Surrogate-model predictions

| Crystal | Method | Remark | Work of separation [J/m²] |
|---|---|---|---|
| Fm-3m PbSe(100)/Fdd2 Ba3P4(110) | ML-predicted r2SCAN+rVV10 | - | 0.7 |
| Pnma Pd3B(001)/R-3m AgScO2(0001) | ML-predicted r2SCAN+rVV10 | this method failed a lab check: work of separation | 2 |